Estimates, from a fitted model

For each compound: ML-estimated rigidity [gigapascals]; ML-estimated Debye temperature Θ_D [K]; ML-estimated thermal conductivity [W/(m K)]
TaTi2 | 27.4 196 13.3
Ba3Sb2 | 15.2 158 0.95
K3SmErFe3O9 | 41.4 393 2.97
Er3Si2 | 56 307 3.91
Mg0.982Co0.018O2H2 | 37.3 579 13.2
CeNi4Ge | 55 335 14.0
Si0.35Ge0.65C1.017B0.015 | 163 801 99
Ca1.55Ba0.45MnO2Cu2S2 | 41.8 306 1.74
Tm2MoO5 | 76 435 3.54
Ba0.92Ni4Sb0.99Sn11.01 (Im-3, no. 204) | 37.6 248 16.0
Co4Fe3 | 81 464 114
Tc2WN2O4 | 90 429 8.5
Fe2Ge2O7 | 55 502 8.4
WS | 60 273 25.4
Ba3Hf5O13 | 76 404 3.71
La4Zn3 | 17.7 183 8.6